A fitted model's guesses for real and hypothetical materials (not simulated directly)

Q: What does ML-r2SCAN with HSE06's shift give for amorphous Hf–Sc–W–O (22.7 at.% Hf, 10 at.% Sc, 1.7 at.% W and 65.6 at.% O) (remark: a learned potential made the glass; this method failed a lab check)?
A: The predicted band gap energy by the Tauc method is 4.63 eV.

Task: estimate the ML-r2SCAN result for the neutral Hf vacancy (V$_\text{Hf}$) in yttrium hafnate in P4$_{3}$2$_{1}$2, no. 96 (Hf-rich).
Answer: formation enthalpy 15.86 eV

Task: estimate the ML-r2SCAN result for double perovskite He$_{2}$CaZrF$_{6}$.
Answer: m$_{h}$ 7.1 m0

Q: What does ML-r2SCAN give for AlRhO$_{3}$ in R3c, no. 161?
A: The average electron effective mass is 2.29 m0.

Q: What does ML-HSE06 give for Cs2NaP3O9 in P213?
A: The predicted band gap E$_{g}$ is 7.02 eV.

Task: estimate the ML-r2SCAN result for Zn2In6PdSe12 in P4/mcc.
Answer: ε$_{s}$ 12.0

Task: estimate the ML-HSE06 result for B substituting for O (B$_\text{O}$) in oxovanadium(V) phosphate in P4/n, no. 85 (remark: further charges may be stable).
Answer: transition level ε(1+/0) measured from the VBM 2.03 eV

Q: What does ML-r2SCAN give for Ca$_{2}$La$_{21}$Zn$_{28}$Si$_{28}$Ni in P2$_{1}$, no. 4?
A: The ħω_p is 1.46 eV.

Task: estimate the ML-HSE06 + SOC result for the junction between In$_{0.375}$Ga$_{0.625}$As and In$_{0.25}$Al$_{0.75}$As, coherently strained to (001)-oriented InAs$_{0.5625}$P$_{0.4375}$ (remark: this method failed a lab check).
Answer: ΔE$_{v}$ (first layer relative to the second layer) 0.35 eV

Q: What does ML-r2SCAN+rVV10 with HSE06 band edges give for cubic TaN(100) on a BeTe(100) substrate, coincidence cell 2 (remark: this method failed a lab check)?
A: The electron Schottky barrier is 1.53 eV.

Q: What does ML-r2SCAN+rVV10 give for In2Ga2SnBi6Te13 in P21212?
A: The predicted band gap E$_{g}$ is 0.50 eV.

Q: What does ML-r2SCAN give for RbLaSi(CN2)4 in I-4?
A: The r2SCAN electronic dielectric constant is 3.05.

Task: estimate the ML-r2SCAN result for YPdAl in Pnma, no. 62.
Answer: shear elastic modulus 33.8 GPa

Task: estimate the ML-LDA result for aluminium(II) oxide in P6$_{3}$/mmc, no. 194.
Answer: shear elastic modulus 47.9 GPa

Q: What does ML-PBEsol + SOC give for In16Ga9Te10 in Immm?
A: The resistivity ρ at 300 K is 88 μΩ·cm.

Task: estimate the ML-r2SCAN result for the (210) surface of MgAl4Zn3B4O16 in Pnma.
Answer: ionization energy 6.57 eV